{"formula": "Lu2Mg2As2S9", "sg": "P1", "xc": "ML-GW (G0W0@r²SCAN)", "predicted electronic band gap [eV]": 3.33}
{"formula": "GaN₅Si₃", "sg": "No. 174", "xc": "ML-HSE06", "predicted electronic band gap [eV]": 3.26}
{"formula": "Ca₃Fe₃Sb", "sg": "No. 176", "xc": "ML-HSE06", "predicted electronic band gap [eV]": 0.00}
{"formula": "Li2BaGeS4", "sg": "I-42m", "xc": "ML-HSE06", "predicted electronic band gap [eV]": 3.30}
{"formula": "CeCl₁₀Rb₄Sn", "sg": "No. 15", "xc": "ML-HSE06", "predicted electronic band gap [eV]": 1.44}
{"formula": "MgPt₂", "sg": "No. 164", "xc": "ML-HSE06", "predicted electronic band gap [eV]": 0.00}
{"formula": "FrY2F7", "sg": "P1", "xc": "ML-HSE06", "predicted electronic band gap [eV]": 8.58}
{"formula": "Au₂BiGa₂Te", "sg": "No. 25", "xc": "ML-HSE06 with spin-orbit coupling", "predicted electronic band gap [eV]": 0.00}
{"formula": "CuBeS2", "sg": "P-4m2", "xc": "ML-HSE06", "predicted electronic band gap [eV]": 0.00}
{"formula": "Ga₂NSi₂Te", "sg": "No. 166", "xc": "ML-HSE06", "predicted electronic band gap [eV]": 0.17}
{"formula": "Ca3GeTe2S2", "sg": "P21", "xc": "ML-G0W0 with spin-orbit coupling", "predicted electronic band gap [eV]": 1.70}
{"formula": "BaGa2Si2", "sg": "Cmcm", "xc": "ML-HSE06", "predicted electronic band gap [eV]": 0.00}